Rough figures, taken from calculations and perturbed at random

MgO, vacancy-H pair (V_Mg–H_i); approximate DFT-HSE06; E_bind for V_Mg[0] + H_i[1+] -> (V_Mg–H_i)[1+] (positive if bound) 1.93 eV
GaN, C-Cd pair (C_N–Cd_Ga); approximate DFT-HSE06; E_bind for Fermi energy at the conduction band edge (positive if bound) -1.09 eV
zinc-blende Si0.5Ge0.5 in F-43m, F-H pair (F_i–H_i), chemically ordered alloy; approximate DFT-HSE06 (remark: F_i can rearrange into a lower defect); E_bind for neutral defects (positive if bound) 2.14 eV
ordered Hf0.5Zr0.5O2 in Pc, Sr-Sr pair (Sr_Hf–Sr_Hf), chemically ordered alloy; approximate DFT-HSE06 (remark: the host may rearrange around Sr_Hf–Sr_Hf(+1); a lower state of Sr_Hf–Sr_Hf(+1) may be missing; the host may rearrange around Sr_Hf(+1)); E_bind for Sr_Hf[0] + Sr_Hf[1+] -> (Sr_Hf–Sr_Hf)[1+] (positive if bound) 0.6 eV
tetragonal SnO, F-In pair (F_O–In_Sn); approximate DFT-HSE06; E_bind for F_O[1+] + In_Sn[1-] -> (F_O–In_Sn)[0] (positive if bound) 0.21 eV
InP, N-P pair (N_P–P_In); approximate DFT-HSE06; E_bind for Fermi energy at the conduction band edge (positive if bound) 0.76 eV
InGaZnO4 in P2/m, Sn on In's site next to Zn on Ga's site, an ordered alloy; approximate DFT-HSE06; E_bind for Fermi energy at the conduction band edge (positive if bound) 0.32 eV
c-In2O3, Zn-Zr pair (Zn_In–Zr_In); approximate DFT-HSE06; E_bind for Zn_In[1-] + Zr_In[1+] -> (Zn_In–Zr_In)[0] (positive if bound) 0.49 eV
HfSiO4 in I41/amd, Si-vacancy pair (Si_Hf–V_O); approximate DFT-HSE06; E_bind for Si_Hf[1-] + V_O[0] -> (Si_Hf–V_O)[1-] (positive if bound) 0.83 eV
ZnTe, N-vacancy pair (N_Te–V_Te); approximate DFT-HSE06 (remark: the host may rearrange around N_Te–v_Te(-1); N_Te–v_Te can rearrange into a lower defect; v_Te can rearrange into a lower defect); E_bind for N_Te[1-] + V_Te[0] -> (N_Te–V_Te)[1-] (positive if bound) 0.29 eV
4H-SiC in P63mc, F on C's site next to interstitial N; approximate DFT-HSE06 (remark: F_C–N_i can rearrange into a lower defect; N_i can rearrange into a lower defect); E_bind for neutral defects (positive if bound) 3.66 eV
ZnO, Mg-H pair (Mg_Zn–H_i); approximate DFT-HSE06; E_bind for Mg_Zn[0] + H_i[1+] -> (Mg_Zn–H_i)[1+] (positive if bound) 0.2 eV